Q: What does ML-HSE06 with spin–orbit coupling give for In0.6875Al0.3125As0.5625Sb0.4375/In0.0625Al0.875Ga0.0625Sb on InAs(001) (remark: this method failed a lab check)?
A: The valence-band edge of In₀.₆₈₇₅Al₀.₃₁₂₅As₀.₅₆₂₅Sb₀.₄₃₇₅ above that of In₀.₀₆₂₅Al₀.₈₇₅Ga₀.₀₆₂₅Sb is -0.1 eV.

Task: estimate the ML-r2SCAN+rVV10 result for RbLi2Bi3Te3S3 [C2/m] (remark: without LO-TO splitting).
Answer: highest optical phonon frequency at Γ 355 cm⁻¹

Task: estimate the ML-r2SCAN with HSE06 band edges result for a Ni₂B/AlGaN₂(10-10) Schottky contact (remark: this method failed a lab check).
Answer: n-type SBH 1.8 eV

Task: estimate the ML-DFT (r2SCAN) result for HfN₅Tm₄ [I4/m, #87].
Answer: Drude plasma frequency 4.4 eV

Q: What does an ML model of the study of a defect (r2SCAN, against HSE06's band edges) give for H in an interstitial position (Hᵢ) in alpha-BiNbO₄ (remark: further charges may be stable)?
A: The defect formation energy for a midgap Fermi level, minimized over the allowed atomic chemical potentials is 0.0 eV.

Task: estimate the ML-DD-RSH-CAM result for Te substituting for Sb (TeSb) in CdGaSbSe [R3m, #160] (remark: further charges may be stable).
Answer: charge-state transition level (0/-) referenced to the VBM 1.5 eV

Q: What does ML-DFT (r2SCAN) give for HfO₄Sn [Pnna, #52] (temperature: 300)?
A: The direction-averaged phonon thermal conductivity of the isotopically pure crystal at room temperature from the Boltzmann transport equation with r2SCAN is 12 W/mK.

Task: estimate the ML-hybrid DFT (HSE06) result for the (100) surface of Mn2SiO4 [Pnma] (from the bulk band edges).
Answer: VBM depth below vacuum 5.4 eV

Q: What does ML-r2SCAN+rVV10 give for the Bi_In–In_Bi double antisite in BiInS₅Sr₂ [Cmc2₁, #36] (charge: 0)?
A: The E_f (close antisite pair) is 0.8 eV.

Q: What does an ML model of the study of adsorption in HSE06 (starting from r2SCAN's structures) give for the (100) surface of AlCo₃Hf₆Sn₃ [I-4m2, #119]?
A: The HSE06 ΔE_ads(F) is -2.6 eV.

Q: What does ML-r2SCAN+rVV10 give for InSe monolayer in contact with RuAl(110)?
A: The unrelaxed work of separation W_sep is 2.5 J m⁻².

Task: estimate the ML-hybrid DFT (HSE06) result for Ga₇InSe₁₁ [P1, #1].
Answer: estimated energy band gap 2.5 eV